# Machine-learning estimates for known or invented materials (not simulated directly)

We ran ML-r²SCAN on Sr<sub>3</sub>TcH<sub>7</sub> (P6<sub>3</sub>/mmc, #194) (temperature: 300) and found that its mean lattice thermal conductivity with one isotope of each element at 300 K by the Boltzmann equation in r2SCAN is 5.1 W/(m K).